ML-r²SCAN gives the (113) surface of Ba3AlN3 (P4/mmm) a surface energy of 0.45 J/m².

ML-HSE06 + SOC gives the Ga<sub>0.625</sub>Al<sub>0.375</sub>As/In<sub>0.4375</sub>Al<sub>0.0625</sub>Ga<sub>0.5</sub>P heterojunction, (001) orientation, at the in-plane lattice constant of GaAs (remark: this method failed a lab check) a hole barrier from the first layer into the second of 0.30 eV.

ML-HSEsol gives Po2PbSO6 (C2/m) a formation energy of -1.08 eV per atom.

ML-r²SCAN predicts that Cr<sub>2</sub>KO<sub>8</sub>Rh (C2/m) has a predicted band gap of 0.96 eV.

ML-r²SCAN with hybrid band edges gives the Si<sub>0.7</sub>Nb<sub>0.3</sub>O<sub>2.15</sub>–GaN interface (remark: a learned potential made the glass; this method failed a lab check) an electron barrier of 1.89 eV.

ML-r²SCAN gives TaTc3Ag4O15 (Cmcm) a predicted band gap of 1.61 eV.

ML-r²SCAN predicts that a film of RhSn<sub>2</sub> on GaAs (100) has an interface energy of 0.92 J/m².

ML-r²SCAN predicts that GdIn<sub>5</sub>La<sub>2</sub>Y<sub>2</sub>Zn (P4/nmm) has a shear modulus of 28.3 GPa.